Surrogate-model predictions

We ran ML-r2SCAN+rVV10 on tetragonal niobium arsenide (101)/α-W (100) and found that its work of separation is 4.31 J/m2.